Ag2BaCaI6 in R3, rhombohedral
functional: ML-r²SCAN
bulk elastic modulus: 19.7 GPa